Estimates, from a fitted model

For each compound: ML-estimated band gap [electron volts]; ML-estimated bulk modulus B [GPa]
C0.85O0.15 2.4 66
PtPr2N2O2 1.0 150
SnTl2HfS4 1.4 35
Hg3SbSe4Cl 2.0 28
BaDyCuTe3 1.3 39
TlNaS2 2.1 28
TiBaTeS2 [C2221, No. 20] 0.26 44
Cs1.8Cu0.2Se3 1.3 15
Ga0.95In0.05P 2.2 80
AsBrO [Pnma, No. 62] 3.5 16
Ba7Ge5S15 3.2 36
SnCdSrSe4 [Fdd2, No. 43] 2.1 33
KAsS2 2.2 15
Ba0.25Sr0.75MnP2O8 2.1 78
B3TeCl3O6 3.4 17
MoPtO4 [P2/c, No. 13] 1.3 170
SnCu2GeS4 [P3121] 1.8 62
Nb2K3PSe11 1.6 18
Ge0.04Pb0.96Te 0.30 41
YTeBO2 2.8 43
FeB4Br 1.6 110
Cd0.06In0.93Te0.07As0.94 0.56 58
NaCaN [Pnma] 1.9 64
Sr2Mg0.1Zn0.9Ge2O7 5.0 90